Surrogate-model predictions

With ML-predicted HSE06, we obtain for a pair made of lanthanum replacing hafnium and an oxygen interstitial in HfO₂ (hafnium(IV) oxide) (space group Pca2₁) (remark: shallow levels aren't counted) a (-3/-1) level's depth below the conduction band minimum of 3.66 eV.